compound, space group, method, remark, highest zone-center phonon [cm-1]
Na₃MgZrNb₃W₄O₂₄, Pmm2, ML-r²SCAN, without LO-TO splitting, 973
lanthanum gallium antimonide La₅Ga₂Sb₂, Cmce, ML-r²SCAN, without LO-TO splitting, 166
gold rhodium telluride AuRhTe, P4/nmm, ML-r²SCAN, without LO-TO splitting, 195
lithium aluminum fluoride Li₂AlF₅, C2/c, ML-r2SCAN+U, without LO-TO splitting, 691
strontium lanthanum oxide Sr₃La₂O₆, I4/mmm, ML-r²SCAN, without LO-TO splitting, 526
Li4TcS4, R3, ML-r²SCAN, without LO-TO splitting, 449
TmSiBO₅, P3₁, ML-r²SCAN, without LO-TO splitting, 1180
Li2SC2, P-3m1, ML-HSE06, without LO-TO splitting, 1656
Ba₃V₆Ga₃O₁₀F₅, I-4m2, ML-r2SCAN+U, without LO-TO splitting, 689
SnGe2Si, I-42d, ML-r²SCAN, without LO-TO splitting, 392
sodium bromate, P2₁3, ML-r²SCAN, without LO-TO splitting, 818
barium sodium magnesium chloride BaNa₃Mg₂Cl₉, R-3, ML-r²SCAN, without LO-TO splitting, 317